# Machine-learning estimates for real and hypothetical materials (not first-principles results)

amorphous hafnium boron yttrium silicon oxide (B/(Hf+B+Y+Si) = 0.32, Y/(Hf+B+Y+Si) = 0.19, Si/(Hf+B+Y+Si) = 0.17) | ML-r2SCAN with HSE06's shift (remark: a learned potential made the glass; this method failed a lab check) | predicted Tauc gap: 6.03 eV
amorphous AlTeYON (23.3 at.% Al, 9 at.% Te, 8.6 at.% Y, 45.5 at.% O and 13.6 at.% N) | ML-r2SCAN with HSE06's shift (remark: a learned potential made the glass; this method failed a lab check) | predicted Tauc gap: 3.72 eV
amorphous Se-As-Te (32 at.% As and 16 at.% Te, balance Se) | ML-r2SCAN with HSE06's shift (remark: a learned potential made the glass; this method failed a lab check) | predicted Tauc gap: 1.21 eV
amorphous silicon aluminum zirconium oxide (Al/(Si+Al+Zr) = 0.33, Zr/(Si+Al+Zr) = 0.07) | ML-r2SCAN with HSE06's shift (remark: a learned potential made the glass; this method failed a lab check) | predicted Tauc gap: 5.87 eV
amorphous silicon germanium zirconium oxide (Si0.74Ge0.19Zr0.07O2) | ML-r2SCAN with HSE06's shift (remark: a learned potential made the glass; this method failed a lab check) | predicted Tauc gap: 6.19 eV
amorphous zinc calcium hafnium oxide (Ca/(Zn+Ca+Hf) = 0.33, Hf/(Zn+Ca+Hf) = 0.21) | ML-r2SCAN with HSE06's shift (remark: a learned potential made the glass; this method failed a lab check) | predicted Tauc gap: 3.76 eV
amorphous yttrium lanthanum hafnium oxide (La/(Y+La+Hf) = 0.3, Hf/(Y+La+Hf) = 0.05) | ML-r2SCAN with HSE06's shift (remark: a learned potential made the glass; this method failed a lab check) | predicted Tauc gap: 5.18 eV
amorphous Al53Si29Hf18 oxynitride with 50% N | ML-r2SCAN with HSE06's shift (remark: a learned potential made the glass; this method failed a lab check) | predicted Tauc gap: 4.20 eV
amorphous Te-As-Si (18 at.% As and 7 at.% Si, balance Te) | ML-r2SCAN with HSE06's shift (remark: a learned potential made the glass; this method failed a lab check) | predicted Tauc gap: 0.69 eV
amorphous lanthanum zirconium hafnium oxide (Zr/(La+Zr+Hf) = 0.31, Hf/(La+Zr+Hf) = 0.29) | ML-r2SCAN with HSE06's shift (remark: a learned potential made the glass; this method failed a lab check) | predicted Tauc gap: 5.30 eV
amorphous N71Ti16Sc13 oxide | ML-r2SCAN with HSE06's shift (remark: a learned potential made the glass; this method failed a lab check) | predicted Tauc gap: 4.13 eV
amorphous lanthanum tellurium tantalum oxide (Te/(La+Te+Ta) = 0.14, Ta/(La+Te+Ta) = 0.12) | ML-r2SCAN with HSE06's shift (remark: a learned potential made the glass; this method failed a lab check) | predicted Tauc gap: 4.22 eV
amorphous Zr92Ta8 oxide | ML-r2SCAN with HSE06's shift (remark: a learned potential made the glass; this method failed a lab check) | predicted Tauc gap: 4.96 eV
amorphous zirconium bismuth titanium oxide (Zr0.88Bi0.09Ti0.03O1.955) | ML-r2SCAN with HSE06's shift (remark: a learned potential made the glass; this method failed a lab check) | predicted Tauc gap: 4.48 eV
amorphous silicon indium oxide (In/(Si+In) = 0.33) | ML-r2SCAN with HSE06's shift (remark: a learned potential made the glass; this method failed a lab check) | predicted Tauc gap: 4.14 eV
amorphous Te67Si27Ti6 oxide | ML-r2SCAN with HSE06's shift (remark: a learned potential made the glass; this method failed a lab check) | predicted Tauc gap: 3.68 eV
amorphous lanthanum zirconium tantalum oxide (Zr/(La+Zr+Ta) = 0.34, Ta/(La+Zr+Ta) = 0.14) | ML-r2SCAN with HSE06's shift (remark: a learned potential made the glass; this method failed a lab check) | predicted Tauc gap: 5.13 eV
amorphous SiYON (21.9 at.% Si, 17.9 at.% Y, 39.8 at.% O and 20.5 at.% N) | ML-r2SCAN with HSE06's shift (remark: a learned potential made the glass; this method failed a lab check) | predicted Tauc gap: 4.62 eV
amorphous Se-Ge-Te-In (25 at.% Ge, 20 at.% Te and 15 at.% In, balance Se) | ML-r2SCAN with HSE06's shift (remark: a learned potential made the glass; this method failed a lab check) | predicted Tauc gap: 0.89 eV
amorphous MgAlON (25.2 at.% Mg, 21.5 at.% Al, 44.7 at.% O and 8.5 at.% N) | ML-r2SCAN with HSE06's shift (remark: a learned potential made the glass; this method failed a lab check) | predicted Tauc gap: 4.00 eV
amorphous hafnium tellurium oxide (Hf0.51Te0.49O2) | ML-r2SCAN with HSE06's shift (remark: a learned potential made the glass; this method failed a lab check) | predicted Tauc gap: 3.90 eV
amorphous Ge46As25Bi18Se11 | ML-r2SCAN with HSE06's shift (remark: a learned potential made the glass; this method failed a lab check) | predicted Tauc gap: 0.40 eV
amorphous Al73Bi14Y13 oxide | ML-r2SCAN with HSE06's shift (remark: a learned potential made the glass; this method failed a lab check) | predicted Tauc gap: 4.47 eV
amorphous zirconium bismuth titanium oxide (Bi/(Zr+Bi+Ti) = 0.26, Ti/(Zr+Bi+Ti) = 0.15) | ML-r2SCAN with HSE06's shift (remark: a learned potential made the glass; this method failed a lab check) | predicted Tauc gap: 3.92 eV